## zirconium platinum phosphide (Zr₃PtP) (Cmcm)
ML-r2SCAN results
plasma frequency: 3.03 eV

## Y₃TaIr₄ intermetallic (P4/mmm)
ML-r2SCAN results
plasma frequency: 4.29 eV

## AlF3 (Fd-3m)
ML-r2SCAN results
bulk modulus: 96 GPa

## barium strontium calcium telluride (BaSrCa₂Te₄) (P2/m)
ML-HSE06 results
predicted band gap: 2.24 eV